Surrogate-model predictions

estimated r2SCAN+rVV10 predicts that I4/mcm Ta5Ge3(110) on I4/mmm Li2CN2(101) (remark: this method failed a lab check: work of separation) has a work of separation (WoS) of 1.59 J m-2.
estimated r2SCAN+rVV10 gives BeSe(100) on a Ge(100) substrate a work of separation (WoS) of 0.76 J m-2.
estimated r2SCAN+rVV10 gives ZrB2(10-11) on a CaCl2(110) substrate (remark: this method failed a lab check: work of separation) a work of separation (WoS) of 0.76 J m-2.
estimated r2SCAN+rVV10 predicts that Cu(100) on a CaSnF6(11-20) substrate (remark: this method failed a lab check: work of separation) has a work of separation (WoS) of 0.64 J m-2.